# Predictions of a model fitted to DFT for known or invented materials

LaInO3/Ba0.5Sr0.5HfO3 on PrScO3(001) by an ML model of a dielectric-dependent hybrid with spin–orbit coupling (remark: this method failed a lab check) => ΔEv (first layer relative to the second layer) 0.70 eV
NbCoAl (P-62m), (21-31) surface by an ML model of the study of adsorption in HSE06 (starting from r2SCAN+rVV10's structures) => HSE06 adsorption energy of COOH -2.15 eV